Estimates from a network trained on simulations for known or invented materials:

Q: What does ML-r2SCAN+rVV10 shifted to the HSE06 gap give for Br6CsPbRb3 (P-1)?
A: The limiting efficiency of a 0.5-micrometre-thick solar cell based on the direct absorption spectrum is 0.0 %.

Task: estimate the ML-r2SCAN+U shifted to the HSE06 gap result for MnNb4O12Sr (Imm2).
Answer: limiting efficiency of a 0.5-micrometre-thick solar cell based on the direct absorption spectrum 5.0 %

Q: What does ML-r2SCAN+rVV10 shifted to the HSE06 gap give for C9H14Br2Te4 (R-3)?
A: The limiting efficiency of a 0.5-micrometre-thick solar cell based on the direct absorption spectrum is 8.3 %.

Q: What does ML-r2SCAN shifted to the HSE06 gap+SOC give for KRbSbTl (R3m)?
A: The limiting efficiency of a 0.5-micrometre-thick solar cell based on the direct absorption spectrum is 20.6 %.

Task: estimate the ML-r2SCAN shifted to the HSE06 gap result for Au3C6CaKN6 (P312).
Answer: limiting efficiency of a 0.5-micrometre-thick solar cell based on the direct absorption spectrum 5.7 %

Task: estimate the ML-r2SCAN shifted to the HSE06 gap result for Y5As2O10Br (C2/m).
Answer: limiting efficiency of a 0.5-micrometre-thick solar cell based on the direct absorption spectrum 0.0 %

Task: estimate the ML-r2SCAN+rVV10 shifted to the HSE06 gap result for Ti3Te2S3O9 (P-1).
Answer: limiting efficiency of a 0.5-micrometre-thick solar cell based on the direct absorption spectrum 18.6 %

Task: estimate the ML-r2SCAN shifted to the HSE06 gap+SOC result for ClLaS (P4/nmm).
Answer: limiting efficiency of a 0.5-micrometre-thick solar cell based on the direct absorption spectrum 1.5 %

Task: estimate the ML-r2SCAN shifted to the HSE06 gap result for Al3F5H4 (P1).
Answer: limiting efficiency of a 0.5-micrometre-thick solar cell based on the direct absorption spectrum 0.1 %

Q: What does ML-r2SCAN shifted to the HSE06 gap give for BrKNaO11Ta3 (P3)?
A: The limiting efficiency of a 0.5-micrometre-thick solar cell based on the direct absorption spectrum is 0.1 %.

Task: estimate the ML-r2SCAN+rVV10 shifted to the HSE06 gap result for Gd(SeH)2Br (P21/m).
Answer: limiting efficiency of a 0.5-micrometre-thick solar cell based on the direct absorption spectrum 2.8 %

Q: What does ML-r2SCAN+rVV10 shifted to the HSE06 gap give for Cl6RbSrY (P-31c)?
A: The limiting efficiency of a 0.5-micrometre-thick solar cell based on the direct absorption spectrum is 0.0 %.

Task: estimate the ML-r2SCAN shifted to the HSE06 gap result for BaCe2MnS5 (I4/mcm).
Answer: limiting efficiency of a 0.5-micrometre-thick solar cell based on the direct absorption spectrum 12.5 %

Task: estimate the ML-r2SCAN+U shifted to the HSE06 gap result for As6Mn3Ni2O24V (P1).
Answer: limiting efficiency of a 0.5-micrometre-thick solar cell based on the direct absorption spectrum 11.5 %

Q: What does ML-r2SCAN+rVV10 shifted to the HSE06 gap give for CuSe3SrTi (Cmcm)?
A: The limiting efficiency of a 0.5-micrometre-thick solar cell based on the direct absorption spectrum is 24.2 %.

Q: What does ML-r2SCAN shifted to the HSE06 gap+SOC give for O7Rb2U2 (Pmn2_1)?
A: The limiting efficiency of a 0.5-micrometre-thick solar cell based on the direct absorption spectrum is 1.3 %.

Q: What does ML-r2SCAN+rVV10 shifted to the HSE06 gap give for H24C24I3N4Cl (Pnma)?
A: The limiting efficiency of a 0.5-micrometre-thick solar cell based on the direct absorption spectrum is 2.9 %.

Q: What does ML-r2SCAN+U shifted to the HSE06 gap give for AsNiO6Sb (P-31c)?
A: The limiting efficiency of a 0.5-micrometre-thick solar cell based on the direct absorption spectrum is 0.0 %.

Q: What does ML-r2SCAN shifted to the HSE06 gap give for Li6MgB4O10 (P1)?
A: The limiting efficiency of a 0.5-micrometre-thick solar cell based on the direct absorption spectrum is 0.0 %.

Task: estimate the ML-r2SCAN+U+rVV10 shifted to the HSE06 gap result for Co2MnO6 (Cmce).
Answer: limiting efficiency of a 0.5-micrometre-thick solar cell based on the direct absorption spectrum 8.8 %

Task: estimate the ML-r2SCAN+rVV10 shifted to the HSE06 gap result for Cl6DyNa3 (P2_1/c).
Answer: limiting efficiency of a 0.5-micrometre-thick solar cell based on the direct absorption spectrum 0.0 %

Task: estimate the ML-r2SCAN shifted to the HSE06 gap result for Ca3H15K7Ni (Cm).
Answer: limiting efficiency of a 0.5-micrometre-thick solar cell based on the direct absorption spectrum 1.5 %

Q: What does ML-r2SCAN+rVV10 shifted to the HSE06 gap give for Si28H14F10P4 (P-1)?
A: The limiting efficiency of a 0.5-micrometre-thick solar cell based on the direct absorption spectrum is 9.2 %.

Q: What does ML-r2SCAN+U shifted to the HSE06 gap give for CeGa2NiO6 (C2/c)?
A: The limiting efficiency of a 0.5-micrometre-thick solar cell based on the direct absorption spectrum is 2.8 %.

Task: estimate the ML-r2SCAN shifted to the HSE06 gap result for AlFTe (P6_3/mmc).
Answer: limiting efficiency of a 0.5-micrometre-thick solar cell based on the direct absorption spectrum 3.5 %

Task: estimate the ML-r2SCAN shifted to the HSE06 gap result for RbKBeH4 (Cmcm).
Answer: limiting efficiency of a 0.5-micrometre-thick solar cell based on the direct absorption spectrum 0.0 %

Q: What does ML-r2SCAN+rVV10 shifted to the HSE06 gap give for K2P2Si (Ibam)?
A: The limiting efficiency of a 0.5-micrometre-thick solar cell based on the direct absorption spectrum is 7.3 %.

Task: estimate the ML-r2SCAN shifted to the HSE06 gap result for Ga2Ra3S6 (I4/mmm).
Answer: limiting efficiency of a 0.5-micrometre-thick solar cell based on the direct absorption spectrum 14.0 %

Task: estimate the ML-r2SCAN+rVV10 shifted to the HSE06 gap result for Cs6Ge2O3S3 (C2/m).
Answer: limiting efficiency of a 0.5-micrometre-thick solar cell based on the direct absorption spectrum 0.6 %

Task: estimate the ML-r2SCAN shifted to the HSE06 gap+SOC result for HO6SrTeV (P2_1/c).
Answer: limiting efficiency of a 0.5-micrometre-thick solar cell based on the direct absorption spectrum 0.0 %

Q: What does ML-r2SCAN+rVV10 shifted to the HSE06 gap give for C12H14HgCl4P2 (P2_1/c)?
A: The limiting efficiency of a 0.5-micrometre-thick solar cell based on the direct absorption spectrum is 0.1 %.